Estimates, from a fitted model

# ML-estimated temperature of fusion [K]; ML-estimated Debye θ [K]; ML-estimated formation enthalpy [eV/atom]
intermetallic EuSn<sub>4</sub> is 880 180 -0.45
InTe0.9504O0.0396 (I4/mcm) is 930 170 -0.39
KLa2Cl7 is 1000 230 -2.70
Rh0.37Au3.63 (Fm-3m) is 1200 170 0.03
C1 K1 N3 Nd4 S4 is 1500 260 -1.74
SiWO4 is 1700 540 -2.48
intermetallic HoPt is 2200 210 -1.19
intermetallic CdZn<sub>2</sub> is 630 270 -0.01
Ca2Rh9 is 1900 350 -0.16
V<sub>5</sub>Se<sub>2</sub> (vanadium selenide) is 1800 420 -0.52
YOs<sub>2</sub>B<sub>2</sub> (yttrium osmium boride) is 2300 340 -0.46
Bi<sub>0.91</sub>Sb<sub>0.09</sub> (bismuth antimonide) is 560 120 0.00
Rh3 Sb2 Se2 is 1300 250 -0.49
Cs<sub>3</sub>ScI<sub>6</sub> (cesium scandium iodide) is 920 100 -1.68
Mn1 Rb6 S4 Se2 Si1 is 1000 180 -1.34
Na<sub>2</sub>LaCl<sub>5</sub> (sodium lanthanum chloride) is 870 240 -2.44